formula; symmetry; functional; resistivity–mean free path product along the best axis [×10⁻¹⁶ Ω m²]
Y6Sc4V2In3Pt9; Pmn21; ML-r2SCAN; 19.7